All results below come from a machine-learned surrogate that estimates what the named method would give; none is a calculation or measurement. Some random noise has been added.

The estimated r2SCAN functional places the dopant segregation energy (best interface site relative to the semiconductor interior, negative if the interface is preferred) for interstitial Nb at an interface site in the ErSb (rock salt)/Si(110) stack (remark: an idealized interface) at about -2.0 eV.
Estimated HSE06 predicts the pair binding strength (energy by which the neutral pair lies below its separate neutral constituents) for SiGe containing an interstitial C atom and an interstitial Cu atom as nearest neighbours to be about 1.5 eV.
Turning to As substituting for O as a nearest neighbour of an interstitial Na atom in HfZrO4, the estimated HSE06 pair binding energy (neutral charge states, negative if unbound) amounts to 2.5 eV.
[estimated HSE06] The defect-pair binding energy (all species neutral, positive for attraction) for one B atom in an interstitial position and a single Cl interstitial side by side in rock-salt MgO is 7.01 eV.
Entry for TiAl(101) in contact with La2SiO5(-101) (X1 oxyorthosilicate structure) across an interface containing O at 0.90 monolayer coverage (remark: not checked against measurements): estimated r2SCAN impurity-modified work of separation = 0.8 J/m².
As for LaZn4 on Si(001) with S on the Si sublattice at the interface (remark: an idealized interface), the best-site segregation energy with estimated r2SCAN comes out at about -4.1 eV.
For the H_i defect directly beside Y on the Ge sublattice in SiGe, ordered as zinc blende (the real alloy is random), the estimated HSE06 neutral-state binding energy is 2.2 eV.
For an extra F atom between lattice sites at the interface between amorphous Sc0.9Al0.1O1.5 and Si(001) (remark: an idealized interface; a learned potential made the glass), the interfacial dopant segregation energy at the estimated r2SCAN level of theory is about -2.0 eV.
